Machine-learning estimates, not calculations

formula & space group & system & method & remark & result \\
\hline
theta-aluminum(III) oxide & C2/m, No. 12 & S-Cl pair (S_O–Cl_i) & ML-HSE06 & - & binding energy for E_F at the VBM (energy released on pairing) -0.25 eV \\
monoclinic HfO2 & P21/c & S on O's site next to Y on Hf's site & estimated HSE06 & - & binding energy for E_F at midgap (energy released on pairing) 0.21 eV \\
4H-carborundum & P63mc, No. 186 & B-F pair (B_C–F_C) & surrogate HSE06 & shallow levels aren't counted & (+2/0) transition level above the valence band 1.41 eV \\